Properties predicted by machine learning for possibly hypothetical materials.

- VNi5In [P4/mmm]: ML-r2SCAN meta-GGA reflectance at the dip 64.5 %
- AcFe$_{2}$ intermetallic [P6$_{3}$/mmc]: ML-r2SCAN meta-GGA ε$_{2}$^inter(3 eV) 14.9